{"compound": "Co4Fe3MnSrAs14", "space_group": "P-4m2, no. 115", "method": "ML-DFT-r2SCAN", "ratio of bulk modulus to shear modulus": 1.38}
{"compound": "Mg4TeSe2S", "space_group": "R3m, no. 160", "method": "ML-DFT-r2SCAN", "c-axis hole effective mass [m₀]": 18.7}
{"compound": "W26S53", "space_group": "Pm, no. 6", "system": "rhenium incorporated on the tungsten sublattice (ReW), in the growth limit that most favours this defect", "method": "ML-r²SCAN+rVV10 with HSE06 band edges", "remark": "further charges may be stable", "formation energy in the +1 charge state with the Fermi level at the valence band maximum [eV]": 0.14}
{"compound": "C11H9Ge3O", "space_group": "P-1, no. 2", "method": "ML-r²SCAN with spin–orbit coupling", "linear spin-splitting coefficient for holes [eV Å]": 0.0000}